Properties predicted by machine learning for known or invented materials

Formula	Symmetry	Functional	E_form [eV per atom]
YZr4N4	C2/m	ML-r2SCAN	-1.74
Li4Hf2GeSe10	C2/c	ML-rev-vdW-DF2	-0.97
BeGeAsP	Cc	ML-HSE06	-0.29
Ca5Mn2Ga2AuN9	Imm2	ML-HSE06	-0.61